{"formula": "trigonal BiSn3Mn2Ti5Ta", "sg": "P3m1", "xc": "ML-r2SCAN", "cohesive energy E_c including the spin-orbit interaction [eV/atom]": 4.2}
{"formula": "tetragonal ScBa4O5", "sg": "I4/mmm", "xc": "ML-r2SCAN", "mass per unit volume [g/cm^3]": 5.6}
{"formula": "trigonal MgSc4Sb2N", "sg": "P-3m1", "xc": "ML-r2SCAN", "small-sphere absorption in water over the 400–700 nm range [μm²/μm³]": 16}
{"formula": "Pt2NiTa2O8", "sg": "C2/c", "xc": "ML-r2SCAN+U", "largest frequency gap in the phonon band structure [cm⁻¹]": 25}